Properties predicted by machine learning for real and hypothetical materials (not simulated directly)

compound; method; remark; result
P6₃mc BeO(101̄0) on a R3̄c Al₂O₃(011̄2) substrate; ML-r2SCAN+rVV10; this method failed a lab check; work of separation 1.41 J/m²
glassy B-Si-H-O (15 at.% Si, 7 at.% H and 6 at.% O, balance B, 2.290 g/cc); ML-r2SCAN+rVV10; a learned potential made the glass; Young's modulus 212 GPa